Output of a DFT surrogate for materials that may not exist (not calculations):

[ML-r²SCAN+rVV10] NiCaSr (P21/m, monoclinic): shear modulus of elasticity = 9.8 GPa
[ML-r²SCAN] NaRh2 (Pbcm, orthorhombic): shear modulus of elasticity = 47.4 GPa
[ML-r²SCAN] Tl3InSb2Te2S4 (P2/m): shear modulus of elasticity = 16.3 GPa
[ML-r²SCAN] Al4CoMn3 (P4/mmm, tetragonal): shear modulus of elasticity = 87 GPa
[ML-GGA-PBEsol] AgRhBa3 (P6/mmm, hexagonal): shear modulus of elasticity = 8.1 GPa
[ML-r²SCAN] MnNbVCr6Te14 (I4/mmm): shear modulus of elasticity = 27.7 GPa
[ML-r²SCAN+U] MgFe2PtO6 (R3): shear modulus of elasticity = 86 GPa
[ML-r²SCAN+rVV10] ReMnCaF11 (P4/m, tetragonal): shear modulus of elasticity = 15.1 GPa